Estimated by a model fitted to DFT

Q: What does ML-predicted hybrid DFT (HSE06) give for Cl on O's site next to interstitial Be in Cu2O (Pn-3m) (remark: shallow levels aren't counted)?
A: The (+/0) CTL below the CBM is 0.62 eV.

Q: What does surrogate DFT (r2SCAN) give for P hopping between interstitial positions in 4H-SiC (P63mc, No. 186) (+1 charge state)?
A: The migration barrier is 1.76 eV.

Task: estimate the surrogate hybrid DFT (HSE06) result for Ca on Zn's site next to Mn on Zn's site in wurtzite ZnO (P63mc) (remark: shallow levels aren't counted).
Answer: (+/0) CTL above the VBM 1.05 eV

Q: What does surrogate hybrid DFT (HSE06) give for the Hf_Zn-Cr_i associate in Se1 Zn1?
A: The binding energy of the complex ((Hf_Zn–Cr_i)•• from Hf_Zn•• + Cr_i×, energy released on pairing) is 0.39 eV.

Task: estimate the ML-hybrid DFT (HSE06) result for the Li_Y-Va_O associate in cubic Y2O3 (Ia-3, No. 206) (remark: shallow levels aren't counted).
Answer: (0/−) CTL above the VBM 4.02 eV

Q: What does ML-estimated hybrid DFT (HSE06) give for Si migration by the vacancy mechanism in HfO2 (Pca21) (polar orthorhombic, on O's site, paired with a vacancy of O, charge 0)?
A: The migration barrier is 2.33 eV.

Task: estimate the estimated DFT (r2SCAN) result for Fe hopping between interstitial positions in monoclinic ZrO2 (P21/c, No. 14) (+4 charge state).
Answer: migration barrier 2.79 eV

Q: What does estimated DFT (r2SCAN) give for vacancy-mediated Br diffusion on the O sublattice in hexagonal La2O3 (P-3m1, No. 164) (+1 charge state)?
A: The migration barrier is 2.83 eV.

Task: estimate the ML-estimated hybrid DFT (HSE06) result for the F_N-Va_N associate in Ga1 N1.
Answer: binding energy of the complex (neutral defects, energy released on pairing) 0.84 eV

Q: What does ML-predicted hybrid DFT (HSE06) give for P on F's site next to Y on Ca's site in CaF2 (Fm-3m) (remark: shallow levels aren't counted)?
A: The (+/0) CTL above the VBM is 4.39 eV.

Task: estimate the estimated hybrid DFT (HSE06) result for the H_i-N_i associate in cubic diamond (C).
Answer: binding energy of the complex (neutral defects, energy released on pairing) 3.65 eV

Q: What does ML-hybrid DFT (HSE06) give for the Ba_Si-Mg_Si associate in alpha-quartz SiO2 (P3221, No. 154)?
A: The binding energy of the complex (neutral defects, energy released on pairing) is 4.37 eV.

Q: What does surrogate hybrid DFT (HSE06) give for Ge hopping between interstitial positions in θ-Al2O3 (C2/m, No. 12) (+2 charge state)?
A: The migration barrier is 0.87 eV.

Task: estimate the ML-predicted hybrid DFT (HSE06) result for the Lu_Al-Va_Al associate in Al1 N1.
Answer: binding energy of the complex (n-type limit, EF = Ec, energy released on pairing) 0.59 eV

Task: estimate the ML-hybrid DFT (HSE06) result for the K_Sc-Nb_Sc associate in cubic Sc2O3 (Ia-3, No. 206).
Answer: binding energy of the complex ((K_Sc–Nb_Sc)′′ from K_Sc′′ + Nb_Sc×, energy released on pairing) 0.21 eV

Q: What does ML-estimated hybrid DFT (HSE06) give for Mo hopping between interstitial positions in α-quartz GeO2 (P3121, No. 152) (+4 charge state)?
A: The migration barrier is 1.18 eV.

Q: What does surrogate hybrid DFT (HSE06) give for the Ba_Ga-Li_Ga associate in monoclinic Ga2O3?
A: The binding energy of the complex (Fermi level at the host's own trapped hole's level, energy released on pairing) is 1.63 eV.

Q: What does ML-estimated DFT (r2SCAN) give for vacancy-mediated S diffusion on the O sublattice in garnet Y3Al5O12 (Ia-3d, No. 230) (+2 charge state)?
A: The migration barrier is 1.73 eV.

Task: estimate the estimated DFT (r2SCAN) result for vacancy-mediated Si diffusion on the Ga sublattice in Ga1 P1 (-2 charge state).
Answer: migration barrier 2.62 eV

Q: What does surrogate hybrid DFT (HSE06) give for the Al_Hf-Cu_i associate in monoclinic Hf1 O4 Zr1 (Pc, No. 7) (an ordered alloy)?
A: The binding energy of the complex (neutral defects, energy released on pairing) is 4.84 eV.

Task: estimate the ML-predicted hybrid DFT (HSE06) result for the Lu_Si-Mg_Si associate in β-Si3N4 (P63/m, No. 176).
Answer: binding energy of the complex ((Lu_Si–Mg_Si)′′ from Lu_Si′ + Mg_Si′, energy released on pairing) -0.08 eV

Q: What does surrogate hybrid DFT (HSE06) give for the Sb_Mg-Mn_i associate in Mg1 O1 (remark: shallow levels aren't counted)?
A: The (+/0) CTL above the VBM is 5.09 eV.

Q: What does estimated hybrid DFT (HSE06) give for the Si_Ga-Cr_i associate in As1 Ga1?
A: The binding energy of the complex ((Si_Ga–Cr_i)• from Si_Ga• + Cr_i×, energy released on pairing) is 0.2 eV.

Q: What does surrogate hybrid DFT (HSE06) give for Na on Zn's site next to Si on Ga's site in InGaZnO4 (P2/m) (an ordered alloy)?
A: The binding energy of the complex (p-type limit, EF = Ev, energy released on pairing) is 0.17 eV.